These calculated values have been blurred a little, so none is exact.

In approximate HSE06, the binding energy (positive if they attract) (between neutral defects) associated with an arsenic-on-boron antisite defect paired with beryllium substituting for boron in cubic boron arsenide (F-43m) is 1.5 eV.
If you need the hole barrier from the first layer into the second for Ge0.9375Sn0.0625/In0.375Ga0.625P on Ge(110), approximate HSE06 + SOC gives 1.03 eV.
For interstitial chlorine at the interface of Si$_{0.5}$Ge$_{0.5}$ grown on (111)-oriented silicon (0.65·10¹⁴ at./cm²) (remark: the alloy is an ordered stand-in), the segregation energy (from the interior of Si0.5Ge0.5) at the approximate r2SCAN level of theory is 0.13 eV.
At the approximate HSE06 level, the migration barrier (along [0 0 1]) for As migration by the interstitial mechanism in TiO2 (P42/mnm, rutile, charge +5) (remark: The test that the top is a first-order saddle didn't settle) is about 0.9 eV.
What does approximate HSE06 give for the transition level below conduction band (+3/+2) of a hafnium monovacancy paired with an oxygen monovacancy in hafnium silicate (I4$_{1}$/amd) (remark: the host may rearrange around v_Hf–v_O(+3); v_Hf–v_O(+3) may not be converged; the host may rearrange around v_Hf–v_O(+2))? 6.65 eV.
The approximate HSE06 data give the binding energy (positive if they attract) (between neutral defects) for cadmium substituting for gallium paired with tellurium substituting for phosphorus in gallium phosphide as 3.32 eV.
Entry for a ZrNBr/In2Se3-oct van der Waals heterostructure (remark: this method failed a lab check: barrier for holes): approximate r²SCAN+rVV10 with HSE06 band edges hole barrier from the lower sheet into the upper = about 0.3 eV.
Evaluating the binding energy (positive if they attract) (Fermi level at the conduction band's bottom) for Al on Zr's site next to C on O's site in monoclinic ZrO2 (P21/c) with approximate HSE06 gives -0.3 eV.
For Sb substituting for Ge in the amorphous Ti$_{0.50}$(Si,Ge)0.50 contact film on Si$_{0.5}$Ge$_{0.5}$ (site 5 with 2 Ti, 2 Ge and 2 Si neighbors, wide sample 9), the shift of the electron barrier at the approximate r²SCAN (VASP, relaxed) level of theory is about -0.04 eV.
With approximate r²SCAN+rVV10 with HSE06 band edges, the valence offset (film less substrate) for monoclinic MgV$_{2}$O$_{6}$(10-1) on top of orthorhombic GeS(100) is -3.17 eV.
At the approximate HSE06 level, the transition level above valence band (0/-2) for Y on La's site next to interstitial O in hexagonal La2O3 (P-3m1) is about 1.9 eV.
The approximate r2SCAN value of the segregation energy (from the interior of Si0.75Ge0.25) for a substitutional Sn impurity (Ge or Si site) at the Si$_{0.75}$Ge$_{0.25}$-on-Si(110) interface (0.6·10¹⁴ at./cm²) (remark: the alloy is an ordered stand-in) is 0.0 eV.
If approximate HSE06 is used for substitutional gallium paired with the silicon self-interstitial in silicon (remark: Ga_Si–Si_i(+1) has rearranged away from the named sites), the resulting binding energy (positive if they attract) (between neutral defects) is 2.31 eV.
